None of the values below was calculated or measured; each is a machine-learned estimate of what the named method would yield. Some random noise has been added.

Estimated segregation energy (dopant energy at the best interface site minus that inside the semiconductor) for the Al interstitial in the interfacial region of CaO/Si(001) (remark: an idealized interface; a learned potential made the glass) (surrogate DFT-r2SCAN): -0.54 eV.
For interstitial Au held at a single N2V defect in elemental silicon-I, we find the surrogate DFT-HSE06 interstitial detachment energy (cost of moving the added interstitial far from the cluster, all species neutral) to be 4.0 eV.
As for one S atom in place of a host Se atom in the first coordination shell of substitutional As on the Se site in MoSe2 monolayer (remark: all defects neutral), the pair binding energy with surrogate DFT-HSE06 comes out at 0.5 eV.
Result for W(110) on TiSi-ended Mn5Si3-structured Ti5Si3(10-11) with S impurities at 3.3e14 cm⁻² trapped beneath the film (remark: this method has passed no lab check, and failed one on pairs that react), surrogate r²SCAN+rVV10 level, impurity-modified work of separation: about 3.5 J/m^2.
Surrogate DFT-HSE06 predicts the complex binding energy for neutral pair from neutral constituents (positive means attraction) for the N_{O}-V_{O} associate in tetragonal STO to be about 2.1 eV.
For the segregation energy per atom (most stable interface position minus a position inside the semiconductor) of P on a host lattice site at the interface that Si(001) forms with Y2O3 (remark: an idealized interface; a learned potential made the glass), surrogate DFT-r2SCAN yields -0.6 eV.
In this work, the association energy (energy released on pairing) for neutral pair from neutral constituents for Ni<sub>i</sub>–Ag<sub>i</sub> in 3C-SiC (No. 216) at the surrogate DFT-HSE06 level is 2.2 eV.
Evaluating the impurity-modified work of separation for the Ag(111)/rhombohedral perovskite-structured LaAlO3(10-14) stack with Cl at an areal density of 3.7 nm^-2 between the layers (remark: not checked against measurements) with surrogate DFT-r2SCAN gives 0.3 J/m^2.
Within surrogate DFT-HSE06, the binding energy (separated minus paired, all defects neutral) for the defect formed when a single Mo vacancy captures an added Ni atom on top of the layer in MoS2 monolayer comes to about 4.5 eV.
The surrogate DFT-r2SCAN result for the segregation energy (negative when the best interface site is more stable than a site inside the semiconductor) of substitutional Sb at the interface that SiGe(001) forms with La0.9Ga0.1O1.5 (remark: an idealized interface; a learned potential made the glass) is -0.4 eV.
With surrogate DFT-HSE06, the cumulative binding energy for a vacancy whose nearest neighbours include two Se and one Ga in diamond-cubic germanium (Fd-3m) (remark: all defects neutral) is 5.0 eV.
Next is Mg occupying one Si site where Nb3Ge meets Si(001) (remark: an idealized interface), where surrogate DFT-r2SCAN puts the segregation energy (final minus initial energy as the dopant leaves the semiconductor interior for the best interface site) at -3.25 eV.
